## Au8Al7MoF32 (P-1), (001) surface
ML-DFT (r2SCAN) results
ionisation energy: 5.50 eV

## Al0.41Si0.38Y0.21O1.403N0.191 glass
an ML model of a learned potential results
mass density: 3.29 g/cc

## Ca0.5Pb0.5HfO3/KNbO3 on Ba0.5Sr0.5HfO3(001)
an ML model of a dielectric-dependent hybrid + spin-orbit coupling results
remark: this method failed a lab check
VBM of Ca0.5Pb0.5HfO3 relative to KNbO3: 0.55 eV

## AsSbO4 (Pna2_1), missing O atom (V_O), in the growth regime where the defect forms most readily
ML-r2SCAN with HSE06 band edges results
remark: further charges may be stable
formation energy with the Fermi level at midgap: 0.66 eV

## SrAg2SiSeS3 (P1)
ML-DFT (r2SCAN) results
remark: without LO-TO splitting
top zone-centre optical mode: 514 cm^-1

## Ta5Tc (C2/m)
ML-DFT (r2SCAN) results
estimated band gap Eg: 0.00 eV

## bcc W, isolated Co solute atom
ML-DFT (r2SCAN) results
heat of solution with respect to the pure elemental solute: 1.19 eV

## double perovskite Ca2ScSbO6, Mn replacing Ca (Mn_Ca)
ML-hybrid DFT (HSE06) results
remark: further charges may be stable
transition level ε(0/1+) measured from the VBM: 1.99 eV

## Cs4Ca3I10 (I4/mmm), (100) face
an ML model of the study of adsorption in HSE06 (starting from r2SCAN's structures) results
ΔE_H* (HSE06): 1.72 eV

## MgP2 (P2_1/c), C replacing P (C_P)
ML-r2SCAN with HSE06 band edges results
remark: further charges may be stable
transition level ε(1-/0) measured from the VBM: 0.91 eV

## Ti3SiC2/Ge(100) metal-semiconductor junction
ML-DFT (r2SCAN) results
γ_int: -0.47 J/m^2

## YAg3F6 (R-3c), Mg on Y's site
ML-r2SCAN with HSE06 band edges results
remark: further charges may be stable
transition level ε(1-/0) measured from the VBM: 1.74 eV

## bilayer TaSe2Br2
ML-r2SCAN+rVV10 results
remark: this method failed a lab check
ideal work of separation: 0.231 J/m^2

## HgxCd1−xTe (x = 0.25)–CdxMg1−xTe (x = 0.5) heterointerface, coherently strained to (001)-oriented CdTe
ML-HSE06 + spin-orbit coupling results
remark: this method failed a lab check
VBM of Hg0.25Cd0.75Te relative to Cd0.5Mg0.5Te: 0.46 eV

## SrMg2Ni3 (P6/mmm)
ML-DFT (r2SCAN) results
K0: 72 GPa

## TiN(001) coating on NaCl(001)
ML-r2SCAN+rVV10 with HSE06 band edges results
electron injection barrier: 1.65 eV

## ML MoS2 in contact with Zn(0001)
ML-r2SCAN+rVV10 with HSE06 band edges results
remark: this method failed a lab check
electron injection barrier: 0.37 eV

## 51.6Ta2O5·38.7GeO2·9.7P2O5 glass
ML-r2SCAN with HSE06's shift results
remark: a learned potential made the glass; this method failed a lab check
estimated Tauc band gap: 4.88 eV

## Th2Cr2SiTe5 (R-3)
ML-PBEsol+U results
remark: without LO-TO splitting
top zone-centre optical mode: 284 cm^-1

## La62C10N28 glass (ρ = 2.568 g/cm³)
ML-r2SCAN+rVV10 results
remark: a learned potential made the glass
Young's modulus E: 63 GPa

## ZrGa2/N-terminated diamond(110) metal-semiconductor junction
ML-r2SCAN with HSE06 band edges results
remark: this method failed a lab check
electron injection barrier: 2.70 eV

## Cu2GaMg (Fm-3m), interstitial Cu diffusion, path: the easiest
ML-r2SCAN on a learned potential's paths results
activation energy for migration: 0.01 eV

## Cu15IrB16S32 (P-4)
ML-DFT (r2SCAN) results
static εr: 9.7

## Co59B41 glass
ML-DFT (r2SCAN) results
remark: a learned potential made the glass; the modulus is about 15% above a fully relaxed glass's
Young's modulus E: 225 GPa